These calculated values have been blurred a little, so none is exact

{"formula": "HfO2", "sg": "Pca2_1", "case": "nitrogen-for-oxygen substitution complexed with a magnesium-for-hafnium substitution", "xc": "approximate hybrid DFT (HSE06)", "remark": "Mg_Hf–N_O(-1) has rearranged away from the named sites; the host may rearrange around Mg_Hf–N_O(-1)", "charge-state transition level (−1/−3) referenced to the VBM [eV]": 3.21}